{"compound": "RbSc3Te5", "space_group": "C2/m", "method": "ML-r2SCAN+rVV10", "ρ_calc [g/cc]": 4.84}
{"compound": "CaN2Ni", "space_group": "P-62c, no. 190", "method": "ML-r²SCAN", "ρ_calc [g/cc]": 3.99}